Crystal	Symmetry	Method	Remark	Result
Sr2CaBN3	P4/mmm	ML-r2SCAN	-	electronic permittivity 4.94
amorphous Zr83P17	-	ML-r2SCAN	a learned potential made the glass	density 6.31 g/cm³